Surrogate-model predictions for materials that may not exist:

At the ML-r²SCAN level, Sr9Mn5Nb2Pt3Au (I4/mmm) shows an estimated band-gap energy of 0.00 eV.
According to ML-r²SCAN, Ca7Ta2Ga3IrRh (#195) has an estimated band-gap energy of 0.00 eV.
At the ML-r²SCAN+rVV10 level, Cs2Mg3GeAs4 (C222) shows an estimated band-gap energy of 0.81 eV.
According to ML-r²SCAN, LaAg6Si2 (#123) has an estimated band-gap energy of 0.00 eV.
According to ML-r²SCAN+rVV10, K3BAsP (P1) has an estimated band-gap energy of 1.94 eV.
According to ML-r²SCAN, Sr4Ti5Ge4O22 (C2/m) has an estimated band-gap energy of 2.71 eV.
At the ML-r²SCAN+rVV10 level, Sr2Nb2I2Br5Cl5 (#9) shows an estimated band-gap energy of 0.74 eV.
According to ML-r²SCANh, SrSc2Te4 (Pnma) has an estimated band-gap energy of 1.21 eV.
According to ML-r²SCAN, Sr2Y4Sn3Hg3 (F-43m) has an estimated band-gap energy of 0.00 eV.
At the ML-r²SCAN level, U2TiS5 (#62) shows an estimated band-gap energy of 0.00 eV.
According to ML-r²SCAN, MnAu6Cd (#63) has an estimated band-gap energy of 0.00 eV.
According to ML-r²SCAN, Sr11La3PaB6N18 (#19) has an estimated band-gap energy of 2.07 eV.